Estimated by a model fitted to DFT

We ran ML-HSE06 on Be replacing a Ge atom next to W on the Ge site in quartz-type GeO2 (remark: shallow levels aren't counted) and found that its transition level above valence band (0/-1) is 4.43 eV.
When a nearest-neighbor pair of Sc on the Zn site and Li in place of one Zn atom in InGaZnO4 [P2/m] (an ordered alloy) is calculated with ML-estimated HSE06 (remark: shallow levels aren't counted), the thermodynamic charge transition level (+1/0) from the valence band is 0.23 eV.
When Te on As's site next to W on Al's site in zinc-blende AlAs is calculated with surrogate HSE06 (remark: shallow levels aren't counted), the +2/+1 ionization level above the VBM is 0.97 eV.
We ran estimated HSE06 on a complex of a single Mg atom replacing Ti and the Zr-on-Ti substitution at nearest-neighbour separation in rutile TiO2 and found that its charge-conserving binding energy for Mg_Ti(0) + Zr_Ti(0) → Mg_Ti–Zr_Ti(0) is 0.05 eV.
When Y occupying one Zr site as a nearest neighbour of Ba on the Zr sublattice in monoclinic ZrO2 is calculated with estimated HSE06 (remark: shallow levels aren't counted), the transition level above valence band (+1/0) is 0.48 eV.
When Te occupying one O site as a nearest neighbour of substitutional Ta on the Hf site in HfZrO4 [Pc] (an ordered alloy) is calculated with ML-estimated HSE06, the energy gain upon Ta_Hf(-3) + Te_O(0) → Ta_Hf–Te_O(-3) is 1.22 eV.
When the 1NN complex of the F interstitial with interstitial N in monoclinic HfO2 is calculated with ML-predicted HSE06, the pair binding energy at total charge +3 is 0.87 eV.
When the -1 state of N on interstitial sites in hafnon, HfSiO4 is calculated with ML-r2SCAN, the rate-limiting migration barrier is 1.14 eV.
When an extra, interstitial Mn atom beside a missing Ga atom in zinc-blende GaAs is calculated with ML-estimated HSE06, the binding energy with pair and constituents neutral is 2.8 eV.
When the nearest-neighbour pair of Sn occupying one Al site and the S-on-N substitution in wurtzite AlN is calculated with surrogate HSE06 (remark: shallow levels aren't counted), the ε(0/-1) above the valence band maximum is 5.41 eV.
When H on Ge's site next to Zn on Ge's site in diamond-cubic Ge is calculated with ML-HSE06, the binding energy of the -2 complex is -0.3 eV.
When nitrogen on the oxygen site beside carbon in place of one aluminum atom in theta-Al2O3 is calculated with ML-predicted HSE06, the binding energy, neutral complex from neutral partners is 4.53 eV.
We ran ML-predicted HSE06 on Ba on Ga's site next to interstitial O in zinc-blende GaP and found that its neutral-state association energy is 0.49 eV.
We ran surrogate HSE06 on titanium replacing a carbon atom beside gallium on the silicon site in 4H-SiC and found that its binding energy (positive if they attract) (Fermi level at the conduction band's bottom) is 0.05 eV.
We ran ML-predicted HSE06 on a complex of Mn in place of one In atom and Na at an In site in bixbyite In2O3 (remark: shallow levels aren't counted) and found that its +2/+1 ionization level above the VBM is 0.18 eV.
We ran ML-estimated HSE06 on a complex of a Mg_Si substitution and substitutional Zn on the Si sublattice in β-Si3N4 [P63/m] (remark: shallow levels aren't counted) and found that its transition level above valence band (-1/-2) is 1.33 eV.
When interstitial Au atoms in the 0 charge state in BN [F-43m] (zinc-blende) is calculated with surrogate HSE06, the hopping barrier for long-range diffusion is 1.19 eV.
When the Cu_i-Ni_i pair in diamond cubic Si [Fd-3m] is calculated with surrogate HSE06 (remark: shallow levels aren't counted), the E(+1/0) − E_VBM is 0.97 eV.
We ran ML-estimated DFT-r2SCAN on vacancy-mediated vanadium diffusion on the rhodium sublattice in Rh (rhodium metal) and found that its migration barrier is 1.64 eV.
We ran estimated HSE06 on the C_Si-C_i pair in α-quartz SiO2 and found that its pair binding energy at total charge -1 is 2.03 eV.
We ran surrogate HSE06 on the nearest-neighbour pair of substitutional Al on the Ga site and N on the O sublattice in monoclinic Ga2O3 and found that its association energy for Al_Ga(0) + N_O(+1) → Al_Ga–N_O(+1) is -0.15 eV.
We ran ML-predicted r2SCAN on diffusing Ga interstitials [+3] in ZrSiO4 (zircon-type) and found that its migration barrier is 0.31 eV.
When substitutional carbon on the nitrogen sublattice next to a N_i interstitial in α-GaN is calculated with ML-predicted HSE06, the stabilization energy of the pair in C_N(0) + N_i(+2) → C_N–N_i(+2) is 3.02 eV.
When a complex of As substituting for In and Nb occupying one In site at nearest-neighbour separation in zinc-blende InP is calculated with ML-HSE06, the complex binding energy with E_F at mid-gap is 0.16 eV.
We ran ML-estimated HSE06 on interstitial Cr in the +3 charge state in WS2 (bulk 2H) and found that its kinetic barrier to long-range diffusion is 1.28 eV.
We ran ML-estimated HSE06 on interstitial O beside an extra, interstitial As atom in In0.5Ga0.5As, with In and Ga in alternate (001) planes (the real alloy is mostly random) and found that its binding energy for As_i(+1) + O_i(0) → As_i–O_i(+1) is 0.48 eV.
When the nearest-neighbour pair of substitutional Mn on the La site and a single C atom replacing O in hexagonal La2O3 is calculated with ML-HSE06, the reaction energy gain for C_O(+6) + Mn_La(0) → C_O–Mn_La(+6) is 1.49 eV.
We ran estimated HSE06 on a complex of a Mg_C substitution and an extra, interstitial nitrogen atom in diamond (C) and found that its pair binding energy at total charge +1 is 4.59 eV.
When substitutional Na on the Ca sublattice next to Si on the Ca site in cubic CaF2 is calculated with ML-HSE06 (remark: shallow levels aren't counted), the thermodynamic charge transition level (-1/-2) from the valence band is 8.81 eV.
When Fe on Mg's site next to Te on O's site in rock-salt MgO is calculated with ML-HSE06 (remark: shallow levels aren't counted), the transition level above valence band (0/-1) is 5.91 eV.
When Y replacing a Mo atom paired with an extra, interstitial C atom in 2H-MoS2 [P63/mmc] is calculated with ML-predicted HSE06, the binding energy for all-neutral constituents is 2.59 eV.
We ran ML-estimated HSE06 on phosphorus replacing a sulfur atom next to a vacancy on the sulfur site in zinc-blende ZnS [F-43m] and found that its charge-conserving binding energy for P_S(0) + v_S(+2) → P_S–v_S(+2) is 0.29 eV.